Output of a DFT surrogate for real and hypothetical materials

Q: What does ML-DFT (r2SCAN) give for a film of Ni2Ga3 on 4H-SiC(000-1)?
A: The interface energy E_int is 1.87 J/m^2.

Task: estimate the ML-DFT (r2SCAN) result for SrCaH4 (P21/m) (absolute temperature 300 K).
Answer: isotopically pure κph 6.5 W/(m·K)

Task: estimate the ML model of a learned potential result for (SiO2)0.75(Sc2O3)0.25 glass.
Answer: ρ 2.75 g/cm^3

Task: estimate the ML-r2SCAN with HSE06 band edges result for a Pr dopant on a Ga site (Pr_{Ga}) in Ga2O3 (C2/m) (under the most favorable growth conditions for the defect) (remark: further charges may be stable).
Answer: formation energy with the Fermi level at midgap 2.17 eV

Q: What does ML-r2SCAN+rVV10 give for amorphous Nb67Ti33 oxide (remark: a learned potential made the glass)?
A: The elastic modulus (E) is 81 GPa.

Task: estimate the ML-r2SCAN+rVV10 result for the hexagonal Ru(10-10)/pyrochlore La2Sn2O7(100) interface (remark: this method failed a lab check).
Answer: interface separation energy 1.93 J/m^2

Q: What does ML-DFT (r2SCAN) give for Cs3AcV2O8 (P-3m1)?
A: The estimated band gap is 4.15 eV.

Task: estimate the ML-r2SCAN+rVV10 result for Ba5Nb2O9(O2) (C2/c).
Answer: hole effective mass mp* 4.6 m_e